Neural-network predictions (not first-principles results):

When Li2CdO4 (lithium cadmium oxide) (I41/a) (at 300 K) is calculated with ML-r²SCAN, the lattice thermal conductivity of a polycrystal with 100 nm grains is 3.48 W/m·K.
When Ga2TeSe4 (I4/m) (at 300 K) is calculated with ML-r²SCAN, the lattice thermal conductivity of a polycrystal with 100 nm grains is 2.80 W/m·K.
When Fr2Hf3OF12 (R-3m) (at 300 K) is calculated with ML-r²SCAN, the lattice thermal conductivity of a polycrystal with 100 nm grains is 1.11 W/m·K.
We ran ML-r2SCAN+rVV10 on ThHfSe4 (thorium hafnium selenide) (P-42c) (at 300 K) and found that its lattice thermal conductivity of a polycrystal with 100 nm grains is 1.40 W/m·K.
When Fr2MoS4 (francium molybdenum sulfide) (P-3) (at 300 K) is calculated with ML-r2SCAN+rVV10, the lattice thermal conductivity of a polycrystal with 100 nm grains is 0.410 W/m·K.
We ran ML-r²SCAN on Ca3InRhO6 (calcium indium rhodium oxide) (R-3c) (at 300 K) and found that its lattice thermal conductivity of a polycrystal with 100 nm grains is 3.28 W/m·K.
When Cu3VSe4 (copper vanadium selenide) (Fmm2) (at 300 K) is calculated with ML-r2SCAN+rVV10, the lattice thermal conductivity of a polycrystal with 100 nm grains is 2.60 W/m·K.
We ran ML-r²SCAN on ZnSc3GaAl2O10 (C2/c) (at 300 K) and found that its lattice thermal conductivity of a polycrystal with 100 nm grains is 4.8 W/m·K.
When Ni2Ag3Ge2PS6 (C2/c) (at 300 K) is calculated with ML-r²SCAN, the lattice thermal conductivity of a polycrystal with 100 nm grains is 0.58 W/m·K.
When CaWN3 (C2/m) (at 300 K) is calculated with ML-r²SCAN, the lattice thermal conductivity of a polycrystal with 100 nm grains is 5.3 W/m·K.
We ran ML-r2SCAN+U+rVV10 on NiI2 (nickel iodide) (P-3m1) (at 300 K) and found that its lattice thermal conductivity of a polycrystal with 100 nm grains is 3.26 W/m·K.
We ran ML-r²SCAN on Cr2Cu(SO4)2(TiO3)2 (P4mm) (at 300 K) and found that its lattice thermal conductivity of a polycrystal with 100 nm grains is 2.49 W/m·K.
When SrCoGe2O6 (C2/c) (at 300 K) is calculated with ML-r2SCAN+U, the lattice thermal conductivity of a polycrystal with 100 nm grains is 3.53 W/m·K.
When Cs2SrSm2SnO7 (P63/mmc) (at 300 K) is calculated with ML-r²SCAN, the lattice thermal conductivity of a polycrystal with 100 nm grains is 2.76 W/m·K.
We ran ML-r²SCAN on CaSn(SiO3)2 (R-3) (at 300 K) and found that its lattice thermal conductivity of a polycrystal with 100 nm grains is 2.97 W/m·K.
We ran ML-r²SCAN on GaTaO4 (gallium tantalate) (Cmmm) (at 300 K) and found that its lattice thermal conductivity of a polycrystal with 100 nm grains is 9.2 W/m·K.
We ran ML-r2SCAN+U on BaGd2NiS5 (Immm) (at 300 K) and found that its lattice thermal conductivity of a polycrystal with 100 nm grains is 1.23 W/m·K.
When C10H23NOZn (P-1) (at 300 K) is calculated with ML-r²SCAN, the lattice thermal conductivity of a polycrystal with 100 nm grains is 1.31 W/m·K.
When Ba2P7HPd2Pt2 (P-1) (at 300 K) is calculated with ML-r2SCAN+rVV10, the lattice thermal conductivity of a polycrystal with 100 nm grains is 2.87 W/m·K.
When Be4Te3Se (P-4m2) (at 300 K) is calculated with ML-r2SCAN+rVV10, the lattice thermal conductivity of a polycrystal with 100 nm grains is 17.7 W/m·K.
When Ba5La2Se8 (barium lanthanum selenide) (I4/mmm) (at 300 K) is calculated with ML-r²SCAN, the lattice thermal conductivity of a polycrystal with 100 nm grains is 1.98 W/m·K.
We ran ML-r2SCAN+U on SrCo2F6 (P-31m) (at 300 K) and found that its lattice thermal conductivity of a polycrystal with 100 nm grains is 3.14 W/m·K.
We ran ML-r²SCAN on YGdO3 (yttrium gadolinium oxide) (P63cm) (at 300 K) and found that its lattice thermal conductivity of a polycrystal with 100 nm grains is 5.4 W/m·K.
When CoGa2RuO6 (cobalt gallium ruthenium oxide) (P2/m) (at 300 K) is calculated with ML-r2SCAN+U, the lattice thermal conductivity of a polycrystal with 100 nm grains is 7.4 W/m·K.
We ran ML-r²SCAN on Rb2LaPuO6 (rubidium lanthanum plutonium oxide) (Fm-3m) (at 300 K) and found that its lattice thermal conductivity of a polycrystal with 100 nm grains is 3.35 W/m·K.
We ran ML-r²SCAN on Sr3SnS4 (strontium tin sulfide) (R-3m) (at 300 K) and found that its lattice thermal conductivity of a polycrystal with 100 nm grains is 1.33 W/m·K.
When MgMn2SnO6 (magnesium manganese tin oxide) (R3) (at 300 K) is calculated with ML-r2SCAN+U, the lattice thermal conductivity of a polycrystal with 100 nm grains is 5.2 W/m·K.
We ran ML-r²SCAN on C10H10N2O4 (P3m1) (at 300 K) and found that its lattice thermal conductivity of a polycrystal with 100 nm grains is 2.08 W/m·K.
We ran ML-r2SCAN+U on CoV2O6 (cobalt metavanadate) (C2/m) (at 300 K) and found that its lattice thermal conductivity of a polycrystal with 100 nm grains is 3.91 W/m·K.
We ran ML-r²SCAN on CaMg3(ZrO3)4 (R32) (at 300 K) and found that its lattice thermal conductivity of a polycrystal with 100 nm grains is 3.09 W/m·K.
When Ba11SrAl8As12P4 (C2/m) (at 300 K) is calculated with ML-r2SCAN+rVV10, the lattice thermal conductivity of a polycrystal with 100 nm grains is 1.15 W/m·K.
We ran ML-r²SCAN on Zn2GeSiP4 (I-4) (at 300 K) and found that its lattice thermal conductivity of a polycrystal with 100 nm grains is 7.9 W/m·K.